formula, space group, case, method, result
ScTi2Si6, "Cmcm, no. 63", -, ML-r2SCAN meta-GGA, vibrational free energy (298 K) 24 meV/atom
Zr2NiPdTe2, Pm, -, ML-r2SCAN meta-GGA, r2SCAN gap without the coupling 0.35 eV
ZrTiZnCu, "P4mm, no. 99", -, ML-r2SCAN meta-GGA, least unscreened plasma energy over polarisations 2.38 eV
LaScAsSe, "R3m, no. 160", -, ML-r2SCAN+rVV10, cohesive energy 5.46 eV/atom
La2AlPt3Ga4, P-4m2, -, ML-r2SCAN meta-GGA, Young's modulus 90 GPa
PbSn3, "P-4m2, no. 115", -, ML-r2SCAN meta-GGA, cohesive energy with spin-orbit coupling 2.71 eV/atom
ZrSn2Bi3, "P4/nmm, no. 129", -, ML-r2SCAN+rVV10, volume 28.4 Å³/atom
C2/m CuAl(11-2) on P-4m2 AlGaAs2(001) [zincblende (100)], -, -, ML-r2SCAN+rVV10, interface dipole 0.05 eV
K3Tl3PtO8, "R-3m, no. 166", -, ML-r2SCAN shifted to the HSE06 gap, refractive index at 589 nm (along c) 2.02
Fe6ZnAlC2, "R-3m, no. 166", -, ML-r2SCAN meta-GGA, highest plasma frequency 2.14 eV
SrB4O6F2, "P-1, no. 2", -, ML-r2SCAN meta-GGA, zero point energy 113 meV/atom
Tb4TiS8, C2/m, (001) surface, ML-r2SCAN meta-GGA, filled surface states above valence top 0.297 eV
Rh2HfGa, "P4/mmm, no. 123", -, ML-r2SCAN meta-GGA, absorption of a small sphere in water (700 to 1350 nm) 5.62 μm²/μm³
Sc10Co5Sn3Ge2, Fm-3m, -, ML-r2SCAN meta-GGA, wavelength (dip in reflectance) 555 nm
AlZrAsO6, "P-31c, no. 163", -, ML-r2SCAN meta-GGA, distance to the next conduction band 0.13 eV
Na2SrP2, I4/mmm, -, ML-r2SCAN meta-GGA, r2SCAN gap without the coupling 0.65 eV